Estimated by a model fitted to DFT

cubic ZrW₂(110) with a monoclinic NbSb₂(201̄) overlayer was studied in ML-predicted r²SCAN+rVV10, where its work of separation equals 3.3 J/m².